- BaTiF6 (01-12) (R-3m)/La2O2Te (102) (I4/mmm) heterojunction: ML-r2SCAN+rVV10 with HSE06 band edges ΔEv (BaTiF6 relative to La2O2Te) -6.02 eV
- SnO2 (101) (P4_2/mnm)/RbPrSe2 (0001) (R-3m) heterojunction, lattice match 3: ML-r2SCAN+rVV10 with HSE06 band edges (remark: 4f levels left out) ΔEv (SnO2 relative to RbPrSe2) -2.91 eV